Estimates, from a fitted model

Columns: ML-estimated energy of formation [eV per atom]; ML-estimated θ_D [K]
F$_4$NaRh [P2$_1$/c, #14] -2.24 339
Ba$_3$Mn$_2$O$_7$ -2.63 372
F$_5$Fe -1.70 247
FeISe -0.35 166
CoI$_3$ -0.26 122
CsDyO$_2$ -2.98 299
Tl$_4$Ge$_{0.04}$Sn$_{0.96}$Te$_3$ -0.29 126
Ge$_2$O$_3$Tl$_2$ -1.10 180
Cl$_9$FeI$_3$Y$_3$ -2.00 168
ZrAlSe2Cl5 -1.67 186
EuS2 -1.84 270
F$_2$KNa -2.96 396
Ag$_4$S$_4$W -0.30 146
Mn3Bi2O9 -1.69 391
Hf0.92Ti0.08O0.87 -2.73 402
GeLi$_8$Te$_6$ -0.92 200
Al$_3$Be$_9$Fe$_2$Pt$_{10}$ -0.67 352
Pb$_3$Si$_5$ 0.21 247
AlLi$_4$NO$_8$S$_2$ -2.13 523
Al$_2$Ba$_3$S$_9$W [P-3m1, #164] -1.65 240
I$_4$Sb -0.20 103
BaCl$_2$O$_6$ -0.89 234
KS$_3$Sb -0.66 192
CoEuSe$_3$ -1.11 220
O$_7$Rh$_4$Sr -1.37 426
ErMg3 -0.10 311
IOTb -3.00 204
PdSb$_3$ -0.28 210
MgPt -0.80 297
O$_9$Se$_4$ -0.69 222
Pt$_{0.99}$Sb$_{0.01}$Zn$_{1.97}$ -0.46 267
Hf$_5$Si$_6$ -0.81 414